Estimated by a model fitted to DFT

- Fm-3m BaTe(100) on P42/mnm SnO2(100): estimated r²SCAN+rVV10 ideal work of separation 0.83 J/m²
- TiTc (100) on top of Ba2Nb5O9 (001): estimated r²SCAN+rVV10 ideal work of separation 2.32 J/m²
- Zr2Se (010) on top of Ni (110): estimated r²SCAN+rVV10 ideal work of separation 4.16 J/m²
- Ni3N (0001) on top of Ni (100): estimated r²SCAN+rVV10 ideal work of separation 4.47 J/m²
- K2PdCl4 (111) on top of Rb2HgO2 (001): estimated r²SCAN+rVV10 ideal work of separation 0.16 J/m²
- Mo (110) coating on YF3 (111): estimated r²SCAN+rVV10 (remark: this method failed a lab check: a work of adhesion's change between two substrates) ideal work of separation 0.79 J/m²
- B6O (01-12) on top of Bi2GeO5 (100): estimated r²SCAN+rVV10 ideal work of separation 3.01 J/m²
- HfIr3 (100) on top of NbSb2 (001): estimated r²SCAN+rVV10 ideal work of separation 4.57 J/m²
- NiBr2 (0001) on top of ZrS2 (0001): estimated r²SCAN+rVV10 ideal work of separation 0.25 J/m²
- Sr (10-10) on top of ScVO4 (101): estimated r²SCAN+rVV10 (remark: this method failed a lab check: work of separation) ideal work of separation 1.72 J/m²
- In(101) on SrF2(110) (fluorite structure): estimated r²SCAN+rVV10 (remark: this method failed a lab check: a work of adhesion's change between two substrates) ideal work of separation 0.34 J/m²
- LaZn5 (0001) on top of SnSe (100) (Pnma): estimated r²SCAN+rVV10 (remark: this method failed a lab check: work of separation) ideal work of separation 1.01 J/m²